Estimated by a model fitted to DFT

{"formula": "cubic Sc2O3", "case": "Ni_Sc substitutional defect as a nearest neighbour of substitutional C on the O site", "xc": "surrogate HSE06", "remark": "shallow levels aren't counted", "charge transition level (+5/+3) below the conduction band minimum [eV]": 3.61}